Estimates, from a fitted model

For each compound: ML-estimated band gap [eV]; ML-estimated static dielectric constant; ML-estimated bulk modulus B [GPa]; ML-estimated modulus of rigidity [gigapascals]
SrSnAg2S4 [I-42m]: 1.59, 13, 41.4, 16
K2Pt0.08Pd0.92Cl4: 1.84, 5.2, 14.5, 8
MgCr2O3.97Se0.03 [Fd-3m]: 3.04, 9, 191, 76
Ca2Sb2Te5: 0.74, 67, 36.3, 19
Si0.2C0.8O2 [P3121]: 7.89, 3.5, 19.9, 18
Cs2Sr3(V2O7)2: 3.03, 10, 38.8, 20
Co2.86Ni0.14O4: 1.43, 11, 215, 74
MoAl2NCl12: 2.57, 4.3, 9.1, 5.2
Zn0.82Hg0.18Se: 1.60, 11, 61, 25
K2Mn0.1Re0.9H9: 5.16, 5.7, 16.7, 9
AgAuO2: 1.52, 10, 80, 21
Eu3B2P4 [Pnnm]: 0.72, 15, 56, 37
Rb0.16Ag1.84O: 1.40, 10, 64, 14
Sm4Zr3O12: 4.92, 25, 164, 80
Eu2CO2Cl1.6Gd0.4: 1.99, 10, 53, 26
YMnAu2As3O9: 2.25, 10, 70, 28
Fe1.168Ba1.752Ge1.02Te2 [P63/mmc]: 0.42, 18, 38.2, 20
Al0.9Mn0.1N: 5.06, 10, 199, 110
NaAl(GeSe3)2: 2.52, 10, 26.7, 14
AgYSiTe4: 1.09, 15, 32.1, 16
SrLa2ZnS5: 2.75, 21, 64, 34
Ba6As7: 0.61, 15, 36.1, 19
CsPrTe2: 2.29, 11, 26.6, 16
Ba3Sc2As4S16: 2.31, 12, 29.9, 15
NaLu0.97Yb0.03O2: 6.10, 13, 97, 65
As2CO6: 4.97, 8, 25.4, 15
Ce0.56La0.44P2: 0.64, 24, 72, 43
Nd4Sn4N2O17: 3.49, 16, 138, 58
SmAlSi2O7: 7.27, 9, 146, 69
BaSrLi2P2: 1.86, 19, 42.1, 32
CrSi1.9Ge0.1: 0.43, 51, 169, 150
Ca0.97Ba0.03NiGe2O6: 3.97, 9, 116, 60